Surrogate-model predictions

We ran ML-r2SCAN+rVV10 on I4/mcm Fe2B(101) on Fm-3m VH2(110) and found that its interfacial work of separation is 3.5 J m-2.